Surrogate-model predictions

## Zn(0001) [P63/mmc] on top of LaZn(100) [Pm-3m]
surrogate r2SCAN+rVV10 results
ideal work of separation: 1.99 J/m²

## HoTl(110) [Pm-3m] on top of Au(110) [Fm-3m]
surrogate r2SCAN+rVV10 results
ideal work of separation: 2.85 J/m²

## Cu2CdGeTe4(110) [I-42m] on top of PbS(110) [Fm-3m]
surrogate r2SCAN+rVV10 results
ideal work of separation: 0.72 J/m²

## Sr2Nb5O9(001) [P4/mmm] on top of YSi2(10-10) [P6/mmm]
surrogate r2SCAN+rVV10 results
ideal work of separation: 1.22 J/m²

## Hf-ended HfB2(0001) with a Ta(110) overlayer
surrogate r2SCAN+rVV10 results
remark: this method has passed no lab check, and failed one on pairs that react
ideal work of separation: 4.96 J/m²

## W2B(101) with a Rh(001) overlayer
surrogate r2SCAN+rVV10 results
remark: this method has passed no lab check, and failed one on pairs that react
ideal work of separation: 6 J/m²

## W2C(010) [Pbcn] on top of AgGaSe2(101) [I-42d]
surrogate r2SCAN+rVV10 results
remark: this method failed a lab check: work of separation
ideal work of separation: 2.43 J/m²

## P4/nmm ZrS(001) on P63/mmc VP(10-10)
surrogate r2SCAN+rVV10 results
ideal work of separation: 0.69 J/m²